Machine-learning estimates for possibly hypothetical materials (not first-principles results):

Calculations on the (102) surface plane of K2Li2TiS4 (P42/mcm) (from the bulk band edges) with ML-r2SCAN+rVV10 yield an ionization energy of 4.89 eV. Calculations on Mg2PbSiAs4 (I-4) with ML-r2SCAN+rVV10 yield a mean electron effective mass of 0.168 m_e.